According to ML-r2SCAN, Mg₇Ni₂Au₂ [Immm] has a reflectance (650 nm) of 64.8 %. According to ML-r2SCAN+rVV10, Y2Th8IrC7 [Immm] has a reflectance (650 nm) of 44.1 %. At the ML-r2SCAN level, Pu₅Ga₃ [P-1] shows a reflectance (650 nm) of 58.5 %. According to ML-r2SCAN, Y₃Rh₂Sb₃ [I4/mmm] has a reflectance (650 nm) of 42.9 %. According to ML-r2SCAN, Y₃Ni₂V₇ [R-3m] has a reflectance (650 nm) of 59.9 %. According to ML-r2SCAN, Co₄Rh₃ [R-3m] has a reflectance (650 nm) of 70.5 %. At the ML-r2SCAN level, Ba₂Zn₄GeSi₃ [P-4m2] shows a reflectance (650 nm) of 44.7 %. According to ML-r2SCAN, VZn5CoSb5 [Cmmm] has a reflectance (650 nm) of 53.7 %. At the ML-r2SCAN level, HfMgMn₂ [Fm-3m] shows a reflectance (650 nm) of 55.2 %. At the ML-r2SCAN level, ErIrAl [P-62m] shows a reflectance (650 nm) of 53.9 %. At the ML-r2SCAN level, SrYPd₄Ga₂ [P-6m2] shows a reflectance (650 nm) of 62.7 %. At the ML-r2SCAN level, In2Si3 [P4/mmm] shows a reflectance (650 nm) of 67.8 %. At the ML-r2SCAN level, Sr₂Zn₂In [Cmmm] shows a reflectance (650 nm) of 65.0 %. At the ML-r2SCAN level, NbPt₂Zn [P4/mmm] shows a reflectance (650 nm) of 60.4 %. At the ML-r2SCAN level, CaScNi [I4/mmm] shows a reflectance (650 nm) of 54.8 %. According to ML-r2SCAN, Hf₃Au₂In₃ [P-62m] has a reflectance (650 nm) of 56.7 %. At the ML-r2SCAN level, Mg₃Y₄S₈ [C2/m] shows a reflectance (650 nm) of 8.2 %. According to ML-r2SCAN, ordered Mg₀.₆Zn₀.₄ [P4₂/mnm] has a reflectance (650 nm) of 83.6 %. According to ML-r2SCAN, CuIn₅Ga [P4/mmm] has a reflectance (650 nm) of 86.2 %. At the ML-r2SCAN level, Nb6NiSb [I422] shows a reflectance (650 nm) of 61.0 %. According to ML-r2SCAN, CaRh₃Ni₂ [P6/mmm] has a reflectance (650 nm) of 70.9 %. According to ML-r2SCAN, TiV₂C₂ [C2/c] has a reflectance (650 nm) of 52.7 %. At the ML-r2SCAN level, LaAuGa [Pnma] shows a reflectance (650 nm) of 53.0 %. At the ML-r2SCAN level, Sr₂Hf₅InGaGe₃ [Pmm2] shows a reflectance (650 nm) of 46.8 %. At the ML-r2SCAN level, Mn₂WIn [P4/mmm] shows a reflectance (650 nm) of 51.8 %. At the ML-r2SCAN level, Cu₅Al₄ [I4/mmm] shows a reflectance (650 nm) of 65.1 %. According to ML-r2SCAN, AgRe₂Sn [P4/mmm] has a reflectance (650 nm) of 53.5 %. According to ML-r2SCAN, Mg₂Co₃Al₅ [C2/c] has a reflectance (650 nm) of 54.0 %. At the ML-r2SCAN level, Zr₁₁Sc₁₆Al₃N₁₅ [Pm-3m] shows a reflectance (650 nm) of 46.5 %. According to ML-r2SCAN, CaNi₂Au₉ [R-3m] has a reflectance (650 nm) of 61.6 %. According to ML-r2SCAN, SrGaGeSb3Pd5 [P-6m2] has a reflectance (650 nm) of 62.1 %. At the ML-r2SCAN level, Ta₄In₇ReIrPt₄ [R3m] shows a reflectance (650 nm) of 52.0 %.